# Neural-network predictions for known or invented materials

Q: What does ML-DFT-r2SCAN give for monoclinic LaZnPtAu<sub>3</sub> (space group Cm, No. 8)?
A: The plasma energy is 4.17 eV.